# A fitted model's guesses for possibly hypothetical materials (not calculations)

When tetragonal TaMoN (001) deposited on rhombohedral Sb2TeSe2 (0001) is calculated with ML-r²SCAN+rVV10 with HSE06 band edges (remark: this method failed a lab check), the electron barrier is -0.43 eV.